Machine-learning estimates (not calculations).

ML-HSE06 run on Al2Rh5Sb [Pbam] finished: estimated band gap in the presence of spin-orbit coupling = 0.0 eV
ML-r²SCAN run on tetragonal Zr3AgC [I4/mcm] finished: Re ε_r at 633 nm wavelength = 4
ML-r²SCAN run on monoclinic RbAsS3 [P21/c], at 300 K finished: anharmonic linewidth/frequency (heat-capacity-weighted, %) = 5.7
ML-r2SCAN+rVV10 shifted to the HSE06 gap run on tetragonal SnIn2Se4 [I4/m] finished: ordinary refractive index at 589 nm = 3.4
ML-r²SCAN run on orthorhombic ScHfGe4 [Amm2] finished: minimum plasma energy ħω_p = 2.8 eV
ML-r2SCAN+rVV10 run on orthorhombic ordered Cs0.5Na2.5Sb [Immm] finished: mean acoustic wave velocity = 2.0 km/s
ML-r2SCAN+rVV10 run on GaSiAsP [Pc] finished: phonon contribution to the Helmholtz free energy (T = 50 K) = 47 meV per atom
ML-r²SCAN run on monoclinic NiIn2F8 [C2/m] finished: phonon contribution to the Helmholtz free energy (T = 100 K) = 49 meV per atom
ML-r²SCAN run on hexagonal ScVAs2 [P-6m2] finished: phonon contribution to the Helmholtz free energy (T = 200 K) = 20 meV per atom
ML-r²SCAN run on cubic HfNiIrIn [F-43m] finished: reflectivity at 550 nm = 40 %
ML-r²SCAN run on orthorhombic Zn5Ga2 [Ibam] finished: avg. Im ε_inter for λ from 800 to 2500 nm = 83
ML-r²SCAN run on orthorhombic AlSiSnAu5 [Pmmm] finished: ρλ along the worst axis = 17 ×10⁻¹⁶ Ω m²